Read every value below as a machine-learned estimate of what the stated method would give, not as a calculation or measurement. Some random noise has been added.

Checked the ML-r2SCAN+rVV10 relaxed work of adhesion for Cr(110)/TaN(001) (rock salt structure) with C at a dose of 3.5e14 cm^-2 between film and substrate (remark: this method has passed no lab check, and failed one on pairs that react) and got 3.2 J/m2.
For reference, the ML-r2SCAN+rVV10 interfacial work of separation (both surfaces relaxed, impurity retained by the one that binds it more strongly) for the Al(111)/Zr-ended aluminium diboride-type ZrB2(0001) boundary decorated with an amount of S equivalent to 0.89 ML (remark: this method has passed no lab check, and failed one on pairs that react) is about 1.98 J/m2.
For the Cu(111)/rock salt-type TiN(110) interface after the addition of S impurities at 7.9e14 cm⁻² (remark: not checked against measurements), the relaxed separation work expected from ML-r2SCAN is about 1.74 J/m².
Based on ML-r2SCAN, the work of separation after relaxation for W(110) deposited over S at a coverage of 2/3 ML on bixbyite-type Sc2O3(110) (remark: not checked against measurements) is estimated at 0.3 J/m².
For the interface between Au(111) and TiN(001) (rock salt structure) containing Al at an areal density of 6.7 nm^-2 (remark: not checked against measurements), ML-r2SCAN gives the relaxed separation energy per unit area as 1.03 J/m².
Applied to rutile-type IrO2(100) coated with Au(001), with Ti at a dose of 4.7e14 cm^-2 at the boundary (remark: not checked against measurements), ML-r2SCAN gives the relaxed adhesion energy (work per area to split the interface, minimized over which surface keeps the impurity) as 1.0 J/m².
Note that the ML-r2SCAN+rVV10 relaxed film-substrate work of separation for the interface between Al3Sc(111) and SiO2(001) (α-cristobalite structure) containing an amount of N equivalent to 2/3 ML (remark: this method failed a lab check: a work of adhesion's change between two substrates) is 2.6 J/m².
Note on the Pd(111)/WO3(010) (monoclinic tungsten trioxide structure) stack with S at 0.71 monolayer coverage between the layers (remark: this method failed a lab check: a work of adhesion's change between two substrates): film-substrate work of separation (including relaxation, with the impurity remaining on the surface where it is more stable) with ML-r2SCAN+rVV10 is 0.4 J/m2.
The ML-r2SCAN+rVV10 relaxed separation work for TiN(001) on CaF2(110) (fluorite structure) with Cl impurities at 8.4e14 cm⁻² where the two meet (remark: this method failed a lab check: a work of adhesion's change between two substrates) is about 0.69 J/m2.
For reference, the ML-r2SCAN+rVV10 work of separation for NiAl(110) bonded to β-YF3-type YF3(010) with 3.6e14 atoms/cm² of O in between (remark: this method failed a lab check: a work of adhesion's change between two substrates) is 0.58 J/m².
For a system consisting of a layer of Cu(111) on a substrate of Ti2N(111) (anti-rutile structure) with O at 1/4 monolayer coverage sandwiched between them (remark: not checked against measurements), the ML-r2SCAN relaxed work of adhesion is 1.0 J/m2.
The relaxed adhesion energy (work per area to split the interface, minimized over which surface keeps the impurity) obtained with ML-r2SCAN+rVV10 for the Ni(111)/Si3N4(0001) (β-silicon nitride structure) interface after the addition of 4.0e14 F atoms per square centimetre (remark: this method failed its lab check) is about 1.1 J/m2.
